Surrogate-model predictions

Q: What does ML-r2SCAN give for Be_Hf with a neighbouring V_Hf carrying total charge -6 in HfO2 (polar orthorhombic)?
A: The migration enthalpy is 1.91 eV.